## Ca9BeSe3S7 in P1, (10-3) surface
ML-r²SCAN+rVV10 results
surface energy σ: 0.59 J m⁻²

## C10H15ClN4OSZn in P-1, no. 2
ML-HSE results
predicted E_gap: 3.89 eV

## Pr-Ni-Sn compound Pr2NiSn4 in Pnma, no. 62, (001) facet
ML-RPBE results
ΔE_H (RPBE): 0.04 eV

## calcium scandium oxide (CaSc2O4) in P3_121, no. 152
ML-r²SCAN+U results
predicted E_gap: 4.19 eV

## Ta2PtS6 in bilayer form
ML-r²SCAN+rVV10 results
remark: this method failed a lab check
separation energy per unit area: 0.342 J m⁻²

## Ti-Ta-Fe compound TiTaFe2 in Fm-3m, no. 225, (100) facet
ML-r²SCAN results
surface energy σ: 2.86 J m⁻²

## aluminum vanadium oxide (AlVO4) in I-4, no. 82, substitutional Mg on the Al site
ML-HSE results
remark: further charges may be stable
(-/0) defect level above the top of the valence band: 0.95 eV

## Sc impurity in Al at T = 400 K
ML-r²SCAN results
free energy of solute segregation to grain boundaries: -0.40 eV

## Sn5H6MnN2O6 in P21/c
ML-r²SCAN+U+rVV10 results
hole effective mass: 4.8 m0

## Ba3(BO3)(NbO4) in P63mc
ML-HSE results
optical permittivity ε_opt: 3.39

## glassy In0.55Ga0.27Si0.18O1.59
ML-r²SCAN+rVV10 results
remark: a learned potential made the glass
density: 5.64 g/cc

## francium iridium boride (FrIr2B2) in I4/mmm, no. 139
ML-r²SCAN+rVV10 results
incompressibility: 74 GPa

## VPt2/GaAs(110) Schottky contact
ML-r²SCAN results
specific interface energy γi: 0.84 J m⁻²

## Ag2InLaO4 in P-3m1
ML-DD-RSH-CAM with spin-orbit coupling results
predicted E_gap: 3.15 eV

## Be2SO4 in P3_121, no. 152
ML-r²SCAN+rVV10 results
me*: 2.15 m0

## C24H22F8O8Zn in P-1, no. 2
ML-r²SCAN+rVV10 results
me*: 8.3 m0

## LaOCl(001) (P4/nmm) with a PbSe(100) (Fm-3m) overlayer
ML-r²SCAN+rVV10 results
remark: this method failed a lab check
work of separation per unit area: 0.36 J m⁻²

## Fe11O16 in P63mc
ML-r²SCAN results
remark: without LO-TO splitting
highest Γ-point phonon frequency: 698 cm-1

## scandium hafnium oxide (Sc7HfO4) in P1, no. 1
ML-r²SCAN results
incompressibility: 115 GPa

## zirconium tungsten nitride (Zr3W2N6) in R-3m, no. 166, N vacancy diffusion, path: the easiest
ML-r²SCAN on a learned potential's paths results
diffusion energy barrier: 2.10 eV

## C16H17NO3S2 in P-1, no. 2
ML-r²SCAN+rVV10 results
me*: 6.5 m0

## glassy Ga0.4In0.16Se0.44
ML-r²SCAN with HSE06's shift results
remark: a learned potential made the glass; this method failed a lab check
predicted Tauc bandgap Eg: 0.94 eV

## Ta2SeN in R-3m, no. 166
ML-r²SCAN, quasi-harmonic to first order results
αV/3 at 300 K (r2SCAN): 8.0 10⁻⁶/K

## Y6InP2S3 in C2/m, no. 12, (101) facet
ML-RPBE results
ΔE_H (RPBE): -0.18 eV